Machine-learning estimates, not calculations

cubic MgPd (100) on an orthorhombic Sr₂Si (100) substrate by surrogate r2SCAN+rVV10 (remark: this method failed a lab check: work of separation) -> work of separation W_sep 1.84 J/m²
hexagonal TaSi₂ (101̄1) on a rhombohedral RbYS₂ (0001) substrate by surrogate r2SCAN+rVV10 (remark: this method failed a lab check: work of separation) -> work of separation W_sep 0.37 J/m²
Mg (0001)/olivine-structured BeAl₂O₄ (101) by surrogate r2SCAN+rVV10 (remark: this method failed a lab check: a work of adhesion's change between two substrates) -> work of separation W_sep 1.25 J/m²
cubic SrTl (110) on a rhombohedral NaYS₂ (101̄4) substrate by surrogate r2SCAN+rVV10 (remark: this method failed a lab check: work of separation) -> work of separation W_sep 0.69 J/m²
Fm-3m Ba2MgWO6(111) on Pnma K2SO4(100) by surrogate r2SCAN+rVV10 -> work of separation W_sep 1 J/m²
B2 TbMg (110) on a rock-salt TbN (100) substrate by surrogate r2SCAN+rVV10 (remark: this method failed a lab check: work of separation) -> work of separation W_sep 1.14 J/m²
F-43m GaP(111)B on P63/mmc SrAgP(0001) by surrogate r2SCAN+rVV10 -> work of separation W_sep 1.52 J/m²
tetragonal TiGa₃ (001) on a B2 ErMg (111) substrate by surrogate r2SCAN+rVV10 -> work of separation W_sep 2.7 J/m²
Hf (0001)/CuAl2-structured Ta₂B (101) by surrogate r2SCAN+rVV10 (remark: this method has passed no lab check, and failed one on pairs that react) -> work of separation W_sep 4.55 J/m²
Cmcm Nb2B3(010) on P42/m PdS(110) by surrogate r2SCAN+rVV10 (remark: this method failed a lab check: work of separation) -> work of separation W_sep 2.84 J/m²
monoclinic AlNbO₄ (201̄) on an orthorhombic TlF₃ (010) substrate by surrogate r2SCAN+rVV10 -> work of separation W_sep 0.88 J/m²
rock-salt KI (110) on a rhombohedral BaGeF₆ (101̄0) substrate by surrogate r2SCAN+rVV10 -> work of separation W_sep 0.42 J/m²
CsCl-type NdCd (110) on a β-Ag₂MoO₄ (110) substrate by surrogate r2SCAN+rVV10 (remark: this method failed a lab check: work of separation) -> work of separation W_sep 2.81 J/m²
cubic ZrN (100) on a cubic KBr (100) substrate by surrogate r2SCAN+rVV10 (remark: this method failed a lab check: work of separation) -> work of separation W_sep 0.45 J/m²
I4/m Nb5Se4(100) on I4/mcm RbN3(112) by surrogate r2SCAN+rVV10 (remark: this method failed a lab check: work of separation) -> work of separation W_sep 0.29 J/m²
rhombohedral BiI₃ (011̄2) on a tetragonal RbAgO (110) substrate by surrogate r2SCAN+rVV10 -> work of separation W_sep 0.34 J/m²